Estimates for ideal, clean interfaces

Pm-3m Sr3BiN(100) on I41/a SrMoO4(001); ML-estimated r2SCAN+rVV10; work of separation 0.86 J/m2
film of Re(0001) [P6_3/mmc] on FeNi3(111) [Pm-3m]; ML-estimated r2SCAN+rVV10; work of separation 4.89 J/m2
film of CuAu(101) [P4/mmm] on Pd4S(100) [P-42_1c]; ML-estimated r2SCAN+rVV10; work of separation 2.91 J/m2
film of HgCdTe2(100) [P-4m2] [zincblende (110)] on Ca3WO6(010) [P2_1/c]; ML-estimated r2SCAN+rVV10; work of separation 0.48 J/m2
film of Co2MnAl(100) [Fm-3m] on Ru(10-10) [P6_3/mmc]; ML-estimated r2SCAN+rVV10; work of separation 5.22 J/m2
film of NiS(11-20) [R3m] on Zr3O(10-11) [R-3c]; ML-estimated r2SCAN+rVV10; work of separation 3.99 J/m2
film of CuSe2(010) [Pnnm] on AlPO4(10-10) [P3_121]; ML-estimated r2SCAN+rVV10 (remark: this method failed a lab check: work of separation); work of separation 0.39 J/m2
Cmcm CaAg(001) on P-3m1 La2O2S(0001); ML-estimated r2SCAN+rVV10 (remark: this method failed a lab check: work of separation); work of separation 0.86 J/m2
film of HfW2(100) [Fd-3m] on AgIn5Se8(001) [P-42m]; ML-estimated r2SCAN+rVV10 (remark: this method failed a lab check: work of separation); work of separation 2.93 J/m2
film of Nd2O2Se(0001) [P-3m1] on AgGaSe2(110) [I-42d]; ML-estimated r2SCAN+rVV10; work of separation 0.55 J/m2
film of MgCu2(111) [Fd-3m] on GdSb(100) [Fm-3m]; ML-estimated r2SCAN+rVV10; work of separation 1.87 J/m2
P6/mmm TaB2(10-11) on Fm-3m Mg2Sn(111); ML-estimated r2SCAN+rVV10 (remark: this method failed a lab check: work of separation); work of separation 1.31 J/m2
P4/mmm FeNi(100) on P63/mmc Tc(0001); ML-estimated r2SCAN+rVV10; work of separation 4.52 J/m2
film of Al(111) [Fm-3m] on CuGaTe2(110) [I-42d]; ML-estimated r2SCAN+rVV10 (remark: this method failed a lab check: work of separation); work of separation 0.77 J/m2
P42/mnm CrO2(110) on Cmce LaOS(201); ML-estimated r2SCAN+rVV10 (remark: this method failed a lab check: work of separation); work of separation 1.27 J/m2
film of HfN(100) [Fm-3m] on Ta2Se3(10-1) [P2_1/m]; ML-estimated r2SCAN+rVV10; work of separation 1.42 J/m2